{"formula": "tetragonal In3CuIr2Y3", "sg": "P-4", "xc": "ML-DFT-r2SCAN", "cohesive energy with spin-orbit coupling [eV/atom]": 4.64}
{"formula": "tetragonal Ni12FeCrAl5Ti9", "sg": "P4mm", "xc": "ML-DFT-r2SCAN", "cohesive energy with spin-orbit coupling [eV/atom]": 4.85}
{"formula": "cubic Zn3Ag4Ge2Bi3", "sg": "Fm-3m", "xc": "ML-DFT-r2SCAN", "cohesive energy with spin-orbit coupling [eV/atom]": 2.22}
{"formula": "orthorhombic TaHf3", "sg": "Cmcm", "xc": "ML-DFT-r2SCAN", "cohesive energy with spin-orbit coupling [eV/atom]": 6.34}
{"formula": "monoclinic In9Al9I4", "sg": "P21/m", "xc": "ML-r2SCAN+rVV10", "cohesive energy with spin-orbit coupling [eV/atom]": 2.89}
{"formula": "ZrAg4Pt", "sg": "F-43m", "xc": "ML-DFT-r2SCAN", "cohesive energy with spin-orbit coupling [eV/atom]": 3.92}
{"formula": "NdVPoO6", "sg": "P-31c", "xc": "ML-DFT-r2SCAN", "cohesive energy with spin-orbit coupling [eV/atom]": 5.32}
{"formula": "tetragonal La5Sb2SeN", "sg": "P4/mmm", "xc": "ML-r2SCAN+rVV10", "cohesive energy with spin-orbit coupling [eV/atom]": 5.25}